A fitted model's guesses for possibly hypothetical materials (not first-principles results):

[ML-DFT-r2SCAN] Ge(111)–MgCu2 interface: interfacial energy = 0.52 J/m²
[ML-DFT-r2SCAN] IrCuB [Cmcm]: plasma energy = 5.24 eV
[ML-r2SCAN+U] BaCrCl6 [C2/m]: m_h* = 2.47 m_0
[ML-DFT-r2SCAN] GaN(10-10)–YNi3 interface: interfacial energy = 0.67 J/m²
[ML-DFT-r2SCAN] BaCa3Ga8Ge8 [P3221]: m_h* = 0.36 m_0
[ML-DFT-r2SCAN] Al(La) alloy at 900 K: grain-boundary segregation free energy ΔG_seg = -1.78 eV
[ML-DFT-HSE06] Sr3Ga3NbTi2O14 [P-1]: high-frequency dielectric constant = 3.66
[ML-DFT-r2SCAN] Li2Pt3Sb [P4332], (110) surface: F adsorption energy (r2SCAN) = -1.30 eV
[ML-DFT-r2SCAN] Rb3Y2(BO3)3 [Pna21], (120) surface: ionization energy = 4.01 eV
[ML-r2SCAN and HSE06] Zn2InGaO5 [P63/mmc]: total (electronic + ionic) dielectric constant = 9.8
[ML-DFT-r2SCAN] Er3CSe2 [P-3m1]: G = 70 GPa
[ML-DFT-HSE06] CaTiO3 [R-3], (21-31) surface, from the bulk band edges: ionization energy = 7.41 eV